Predictions of a model fitted to DFT for possibly hypothetical materials (not first-principles results):

Compound; Space group; Functional; Remark; Predicted band gap [eV]
BaPb2S3; Immm; ML-DD-r²SCANH with spin-orbit coupling; -; 1.8
O3SnTi; P4mm; ML-HSEsol; -; 2.2
As4Sb4Zn3; P-1; ML-HSE06 with spin-orbit coupling; -; 0.5
BaFKO3Si; P-6m2; ML-GW (G₀W₀@r²SCAN); -; 7.3
O14P5Tb; P21/c; ML-HSE; 4f levels left out; 7.6
Na3BaMg5Al3P8; P1; ML-HSE; -; 2.2
BaCd2Mg12S15; C2; ML-HSE; -; 3.7
BiCa2CdP; Cmc21; ML-HSE; -; 0.8
As8BiIn15Sb8; C2; ML-HSEsol; -; 0.1
Al6As12Cd4CsIn3; P4/mmm; ML-HSE; -; 1.1
ReIBr3; Immm; ML-HSE; -; 1.8
ordered Ba0.5Ca0.5TiO3; I4mm; ML-HSE; -; 3.5
ordered Mg0.5Hg0.5As2; F222; ML-HSE; -; 0.9
Ba2ZrRuO6; Fm-3m; ML-HSE; -; 1.0
AlMg3Se4; I-42m; ML-HSE; -; 0.5
Ca10H8N2SSe4; P-1; ML-HSE; -; 3.3